Estimated by a model fitted to DFT

ML-predicted HSE06 run on HfO2 (Pca21), nearest-neighbour pair of one P atom in place of a host Hf atom and C occupying one O site (remark: shallow levels aren't counted) finished: position of the -3/-5 level above the VBM = 5.58 eV
ML-estimated HSE06 run on HfZrO4 (Pc), first-neighbour pair formed by Li on the Zr sublattice and the Si-on-Hf substitution, an ordered alloy (remark: shallow levels aren't counted) finished: -1/-3 ionization level above the VBM = 1.79 eV
ML-predicted HSE06 run on 4H-SiC, nitrogen substituting for silicon beside substitutional arsenic on the silicon sublattice (remark: shallow levels aren't counted) finished: ε(+2/+1) above the valence band maximum = 1.39 eV
ML-HSE06 run on alpha-Al2O3, K on Al's site next to W on Al's site (remark: shallow levels aren't counted) finished: (+1/0) level measured from the valence band maximum = 3.45 eV
estimated HSE06 run on beta-Ga2O3 (C2/m), single Cd atom replacing Ga and the Cd_Ga substitutional defect side by side (remark: shallow levels aren't counted) finished: transition level for +1/0 relative to the VBM = 0.65 eV
ML-estimated HSE06 run on rock-salt MgO, one P atom in place of a host Mg atom and the Fe_i defect on neighbouring sites (remark: shallow levels aren't counted) finished: energy of the -1/-2 transition above the valence band top = 6.27 eV
ML-predicted HSE06 run on rutile GeO2, complex of K occupying one Ge site and one C atom in place of a host O atom at nearest-neighbour separation (remark: shallow levels aren't counted) finished: ε(-1/-3) − E_V = 3.63 eV
surrogate HSE06 run on 2H-WSe2 (P63/mmc), Hf on W's site next to Nb on W's site (remark: shallow levels aren't counted) finished: energy of the -1/-2 transition above the valence band top = 0.64 eV
ML-predicted HSE06 hybrid DFT run on rutile SnO2 (P42/mnm), tellurium-on-oxygen substitution complexed with vanadium in an interstitial position (remark: shallow levels aren't counted) finished: charge-state transition level (2+/1+) referenced to the VBM = 2.31 eV
ML-estimated HSE06 run on bixbyite Y2O3, Ca_Y-C_i complex (remark: shallow levels aren't counted) finished: thermodynamic charge transition level (+1/0) from the valence band = 2.95 eV
ML-predicted HSE06 run on rutile TiO2, Mg in place of one Ti atom beside Ag on the Ti site (remark: shallow levels aren't counted) finished: (+1/0) level measured from the valence band maximum = 0.25 eV
ML-estimated HSE06 run on bulk 2H-WS2, Zn replacing a W atom paired with a C interstitial (remark: shallow levels aren't counted) finished: transition level above valence band (+1/0) = 0.09 eV
ML-estimated HSE06 run on hexagonal La2O3 (P-3m1), Mg on La's site next to interstitial F (remark: shallow levels aren't counted) finished: E(0/-2) − E_VBM = 1.3 eV
ML-HSE06 run on diamond, first-neighbour pair formed by Cl at a site normally held by C and an extra H atom between lattice sites (remark: shallow levels aren't counted) finished: thermodynamic +1/0 level above the valence band = 3.37 eV
ML-HSE06 run on 2H-MoS2 (P63/mmc), Mg in place of one Mo atom next to a Li interstitial (remark: shallow levels aren't counted) finished: energy of the 0/-1 transition above the valence band top = 0.12 eV
estimated HSE06 run on InGaZnO4 (P2/m), W on Ga's site next to interstitial Li, an ordered alloy (remark: shallow levels aren't counted) finished: +4/+3 ionization level above the VBM = 1.69 eV
ML-predicted HSE06 run on zinc-blende GaAs (F-43m), Cu at a site normally held by Ga paired with Mg substituting for Ga at nearest-neighbour distance (remark: shallow levels aren't counted) finished: -2/-3 ionization level above the VBM = 0.86 eV
estimated HSE06 run on sinoite (Si2N2O), copper on the silicon site next to lanthanum at a silicon site (remark: shallow levels aren't counted) finished: location of ε(-1/-2) above the valence band edge = 2.36 eV